Estimates, from a fitted model

# ML-estimated band gap [electron-volts]; ML-estimated highest zone-centre phonon frequency [cm^-1]; ML-estimated total thermal conductivity [W/(m K)]; ML-estimated formation energy [eV per atom]
Rh$_{0.1}$Pt$_{1.9}$CdS$_3$ 1.35 375 3.44 -0.49
Mo$_2$O$_9$Sc$_2$ 3.77 946 3.39 -2.7
Ca4AlMoO8 2.11 779 2.63 -3.1
Cs$_6$MoS$_{20}$Sn$_6$Zn$_3$ 2.30 438 0.81 -0.9
Sr0.7LiCd0.3P 1.88 380 2.88 -1.0
Cs2RbBiCl6 3.34 264 0.381 -1.8
GaPSZn 2.65 384 14.2 -0.76
Tl2GeS3 2.09 398 0.56 -0.44